Approximate values: calculated results with some random noise added.

If you need the grain boundary segregation energy per defect for the N-doped Rh Σ19(331) grain boundary (interstitial site 1), approximate r²SCAN (Ansatz, on a learned potential's structure, mesh ang: 32) gives -1.1 eV.
This section concerns a (10-14) grain boundary in Ru with S substituted at both the large- and small-volume sites, whose grain boundary segregation energy per defect in approximate DFT-r2SCAN is -2.2 eV.
At the approximate r²SCAN (VASP, on a learned potential's structure, cutoff ev: 450, mesh ang: 32, semicore: True) level, the grain boundary segregation energy per defect for a Σ3(111) grain boundary in Mo with C in hole 1, in a 2-fold cell is -2.2 eV.
For reference, the approximate HSE06 (Ansatz, on a learned potential's structure, mesh ang: 24) grain boundary segregation energy per defect for Mo Σ3(111) with S_i at GB site 1 is about -2.63 eV.
According to approximate DFT-r2SCAN, the grain boundary segregation energy per defect for a Σ13(320) grain boundary in molybdenum with one sulfur atom occupying interstice 3 and another replacing the host atom at the compressed site equals -2.08 eV.
Note that the approximate DFT-r2SCAN grain boundary segregation energy per defect for Ir Σ11(113) GB + P_Ir at the loose site is about -1.94 eV.
Note on a Σ27(552) grain boundary in W, second form, with F for its roomy atom: grain boundary segregation energy per defect with approximate r²SCAN (Ansatz, on a learned potential's structure, mesh ang: 32) is about -1.42 eV.
Our approximate LDA (VASP, on a learned potential's structure, mesh ang: 32) estimate of the grain boundary segregation energy per defect for a Σ5(310) grain boundary in molybdenum with boron replacing the host atom at the small-volume site is about -3.84 eV.
The approximate LDA (Quantum ESPRESSO, on a learned potential's structure) prediction for the grain boundary segregation energy per defect of a Σ9(114) grain boundary in Ir with P in hole 1 and H in hole 3 is about -1.09 eV.
Question: For the P-doped Ir Σ19(331) grain boundary (interstitial site 1), what is the grain boundary segregation energy per defect in approximate LDA (VASP, on a learned potential's structure, spin orbit: True)? Answer: -1.99 eV.
Method: approximate r²SCAN (VASP, cutoff ev: 450, mesh ang: 32); property: grain boundary segregation energy per defect; structure: the N-doped Co Σ19(331) grain boundary (interstitial site 1); value: about -0.7 eV.
For the Co Σ3(111) GB with C substituting for Co at the tight site in a 4× supercell, approximate r²SCAN (VASP, cutoff ev: 450, mesh ang: 32) gives the grain boundary segregation energy per defect as 1.37 eV.
